amorphous Zr50La31Ta12Fe7 oxide by ML-r2SCAN+rVV10 (remark: a learned potential made the glass) -> Young's modulus of elasticity 108 GPa
a-C$_{71}$H$_{11}$N$_7$Si$_{11}$ (ρ = 2.438 g/cm³) by ML-r2SCAN+rVV10 (remark: a learned potential made the glass) -> Young's modulus of elasticity 243 GPa